Estimates for ideal, clean interfaces

Formula  Theory  Work of separation [J/m²]
Fd-3m LaNi2(100) on Pm-3m HoTl(100)  ML-r²SCAN+rVV10  2.9
monoclinic bismuth vanadate (010)/cubic magnesium ditelluride (100) interface  ML-r²SCAN+rVV10  0.9
cubic actinium dihydride (111)/hexagonal Nb3Te4(10-10) interface  ML-r²SCAN+rVV10  1.3
cubic scandium trialuminide (111)/orthorhombic Zr3AlN(001) interface  ML-r²SCAN+rVV10  2.5